Rough figures, taken from calculations and perturbed at random.

Property: n-type Schottky barrier; system: monolayer HfS$_{2}$ in contact with Hf (0001) (remark: the sheet didn't stay whole; this method failed a lab check: a barrier's change between two contacts, against spectra); approximate r2SCAN+rVV10 with HSE06 band edges value: 0.5 eV.
The approximate r2SCAN with HSE06 band edges data give the n-type Schottky barrier for AuIn$_{2}$ on AlP (001) (remark: this method failed its lab check) as 1.1 eV.
The predicted n-type Schottky barrier for TaC (100) (Fm$\bar{3}$m) deposited on MgF$_{2}$ (110) (P4$_{2}$/mnm) (remark: this method failed a lab check: a barrier's change between two metals on one substrate), using approximate r2SCAN+rVV10 with HSE06 band edges, is 2.04 eV.
For reference, the approximate r2SCAN with HSE06 band edges n-type Schottky barrier for NiGa on α-Ga2O3(0001) (remark: this method failed its lab check) is about 0.7 eV.
According to approximate r2SCAN+rVV10 with HSE06 band edges, the n-type Schottky barrier for monolayer PbI2 on Sb(01-12) (remark: this method failed a lab check: a barrier's change between two contacts, against spectra) equals about 0.1 eV.
What does approximate r2SCAN+rVV10 with HSE06 band edges give for the n-type Schottky barrier of TaN (10$\bar{1}$0) (P$\bar{6}$m2) deposited on Sr$_{2}$TiO$_{4}$ (001) (I4/mmm) (remark: this method failed a lab check: a barrier's change between two metals on one substrate)? about 2.57 eV.
Approximate r2SCAN with HSE06 band edges puts the n-type Schottky barrier for CoSi$_{2}$ on In$_{2}$AsP (001) (remark: this method failed a lab check: a barrier's change between two contacts on one III–V crystal; this method failed a lab check: a barrier's change between two nitrides or other such compounds on Si or Ge) at 0.09 eV.
Our approximate r2SCAN+rVV10 with HSE06 band edges estimate of the n-type Schottky barrier for Nb$_{5}$Te$_{4}$ (100) (I4/m) deposited on LuNbO$_{4}$ (010) (C2/c) (remark: this method failed a lab check: a barrier's change between two metals on one substrate) is about 0.50 eV.
The predicted n-type Schottky barrier for NiAl (110) (Pm$\bar{3}$m) deposited on LaYO$_{3}$ (001) (Pnma) (remark: this method failed a lab check: a barrier's change between two metals on one substrate), using approximate r2SCAN+rVV10 with HSE06 band edges, is 2.9 eV.
Our approximate r2SCAN+rVV10 with HSE06 band edges estimate of the n-type Schottky barrier for MgCu$_{2}$ (111) (Fd$\bar{3}$m) deposited on BaTiF$_{6}$ (11$\bar{2}$0) (R$\bar{3}$m) (remark: this method failed a lab check: a barrier's change between two metals on one substrate) is about 0.7 eV.
In the approximate r2SCAN with HSE06 band edges description of YPd$_{3}$ on O-terminated diamond (111) (remark: this method failed its lab check), the n-type Schottky barrier is 4.1 eV.
When Zr$_{2}$InN (0001) (P6$_{3}$/mmc) deposited on CaHBr (001) (P4/nmm) (remark: this method failed a lab check: a barrier's change between two metals on one substrate) is treated with approximate r2SCAN+rVV10 with HSE06 band edges, the n-type Schottky barrier is 1.2 eV.
